Learned estimates of DFT results for known or invented materials

Task: estimate the ML-r²SCAN result for interstitial H in SiC [P63mc] (remark: further charges may be stable).
Answer: transition level above valence band (+1/0) 1.99 eV

Q: What does ML-HSE give for the Er_Sr defect in monoclinic N3NbSr2 [C2/c] (remark: further charges may be stable; 4f levels left out)?
A: The transition level above valence band (+1/0) is 2.94 eV.

Task: estimate the ML-r2SCAN+rVV10 with HSE06 band edges result for the S_P defect in monoclinic P4S5 [P2_1/m] (remark: further charges may be stable).
Answer: transition level above valence band (+1/0) 1.44 eV

Q: What does ML-r2SCAN with HSE06 band edges give for the Sb_Ge defect in hexagonal As5Ge2Si5 [P-6m2] (remark: further charges may be stable)?
A: The transition level above valence band (+1/0) is 0.87 eV.

Task: estimate the ML-r2SCAN with HSE06 band edges result for the N_O defect in tetragonal CaGeLi2O4 [I-42m] (remark: further charges may be stable).
Answer: transition level above valence band (+1/0) 1.46 eV

Task: estimate the ML-DD-RSH-CAM result for Se vacancy in BaCeAgSe3 [Cmcm] (remark: further charges may be stable).
Answer: transition level above valence band (+1/0) 1.63 eV

Q: What does ML-r2SCAN with HSE06 band edges give for the Ta_Y defect in triclinic O10Si3SrY2 [P-1] (remark: further charges may be stable)?
A: The transition level above valence band (+1/0) is 5.30 eV.

Task: estimate the ML-r2SCAN+rVV10 with HSE06 band edges result for the S_H defect in monoclinic C6H2BrF3 [Pc] (remark: further charges may be stable).
Answer: transition level above valence band (+1/0) 1.47 eV

Task: estimate the ML-r2SCAN with HSE06 band edges result for Co on O's site in Ca3Al3NbSi2O14 [P321] (remark: further charges may be stable).
Answer: transition level above valence band (+1/0) 3.82 eV

Q: What does ML-r2SCAN with HSE06 band edges give for the Si_Al defect in orthorhombic Al2O5Ti [Cmcm] (remark: further charges may be stable)?
A: The transition level above valence band (+1/0) is 3.86 eV.

Q: What does ML-r2SCAN+rVV10 with HSE06 band edges give for the Li_i defect in orthorhombic O5V2 [Cmcm] (remark: further charges may be stable)?
A: The transition level above valence band (+1/0) is 2.99 eV.

Q: What does ML-HSE give for the Cu_i defect in cubic AsB [F-43m] (remark: further charges may be stable)?
A: The transition level above valence band (+1/0) is 1.81 eV.

Task: estimate the ML-r2SCAN+rVV10 with HSE06 band edges result for interstitial Ga in InGa2Sb3 [Cc] (remark: further charges may be stable).
Answer: transition level above valence band (+1/0) 0.65 eV

Task: estimate the ML-HSE result for the v_O defect in triclinic C15H18Sr2O2S [P-1] (remark: further charges may be stable).
Answer: transition level above valence band (+1/0) 0.84 eV

Task: estimate the ML-r2SCAN with HSE06 band edges result for the Sb_Sn defect in tetragonal ordered CdSn0.5Si0.5P2 [I-4] (remark: further charges may be stable).
Answer: transition level above valence band (+1/0) 1.47 eV

Task: estimate the ML-DD-RSH-CAM result for the Ta_O defect in tetragonal GaNbO4 [I4_1md] (remark: further charges may be stable).
Answer: transition level above valence band (+1/0) 3.85 eV

Task: estimate the ML-HSE result for the Va_O defect in orthorhombic O4TmV [Cmcm] (remark: further charges may be stable; 4f levels left out).
Answer: transition level above valence band (+1/0) 3.78 eV

Task: estimate the ML-HSE result for the Na_i defect in orthorhombic ordered K1.5Na0.5Se [Ibam] (remark: further charges may be stable).
Answer: transition level above valence band (+1/0) 2.95 eV

Q: What does ML-HSE give for Nd on Ag's site in Ag2HgSnTe3S [Cm] (remark: further charges may be stable; 4f levels left out)?
A: The transition level above valence band (+1/0) is 0.52 eV.

Q: What does ML-HSE give for S on P's site in ZnP2O6 [Pbcn] (remark: further charges may be stable)?
A: The transition level above valence band (+1/0) is 4.18 eV.

Task: estimate the ML-HSE result for the F_Te defect in monoclinic Ag2CdGeSeTe3 [Cm] (remark: further charges may be stable).
Answer: transition level above valence band (+1/0) 0.65 eV

Task: estimate the ML-DD-RSH-CAM result for the Si_Ge defect in orthorhombic GeS2 [Fdd2] (remark: further charges may be stable).
Answer: transition level above valence band (+1/0) 0.65 eV

Task: estimate the ML-HSE result for the P_Bi defect in cubic Ba2BiO6Ru [Fm-3m] (remark: further charges may be stable).
Answer: transition level above valence band (+1/0) 1.42 eV

Task: estimate the ML-r2SCAN with HSE06 band edges result for the Zr_Ca defect in trigonal Ca2Na14O9 [P-3] (remark: further charges may be stable).
Answer: transition level above valence band (+1/0) 3.63 eV